Predictions of a model fitted to DFT for known or invented materials (not simulated directly)

ML-r²SCAN run on Sr9Y2O12 (P-3m1), Sr and Y on each other's sites, charge: 0 finished: energy cost of swapping two nearby atoms = 0.9 eV
ML-r²SCAN run on Nb in Co at 700 K finished: Gibbs free energy of grain boundary segregation = -0.5 eV
ML-r2SCAN+rVV10 run on glassy B–W–Mg–O (28 at.% B, 5.6 at.% W, 3.7 at.% Mg and 62.6 at.% O) (remark: a learned potential made the glass) finished: gravimetric density = 3.1 g/cm3
ML-HSE06 + SOC run on Al0.6875Ga0.3125As0.9375Sb0.0625–CdSTe (Te fraction 0.0625) heterointerface, (110) orientation, at the in-plane lattice constant of GaAs (remark: this method failed a lab check) finished: barrier height for electrons going from Al0.6875Ga0.3125As0.9375Sb0.0625 to CdS0.9375Te0.0625 = -0.9 eV
ML-HSE06 run on (10-2) CuTlSeS3 surface (Pm), from the bulk band edges finished: IP = 5.1 eV
ML-r²SCAN run on amorphous In57Sn23Sc20 oxide (remark: a learned potential made the glass) finished: static relative permittivity = 16
ML-r2SCAN+rVV10 with HSE06 band edges run on Ge4Se9 (Pca2_1), substitutional antimony impurity at the selenium site (Sb_Se) (remark: further charges may be stable) finished: charge-state transition level (0/−) referenced to the VBM = 1.6 eV
ML-r2SCAN+rVV10 run on glassy Hf–Lu–Al–Si–O (12 at.% Hf, 10.2 at.% Lu, 8.4 at.% Al, 5.8 at.% Si and 63.6 at.% O) (remark: a learned potential made the glass) finished: gravimetric density = 7.1 g/cm3